Machine-learning estimates, not calculations

compound, theory, work of separation [J/m²]
VB₂(101̄2) [P6/mmm]/TiRu(100) [Pm3̄m] junction, ML-r2SCAN+rVV10, 5.45